# Properties predicted by machine learning (not calculations)

When TiFe2CO6 in Pna21 is calculated with ML-r2SCAN+U+rVV10 and HSE06, the electronic permittivity is 4.37.